Estimated by a model fitted to DFT

1. diamond-cubic carbon, vacancy-assisted diffusion of substitutional Cu on C sites, singly negative: ML-estimated r²SCAN migration barrier 8.14 eV
2. fluorite-type calcium fluoride, interstitial S diffusion, net charge 0: estimated r²SCAN migration barrier 0.63 eV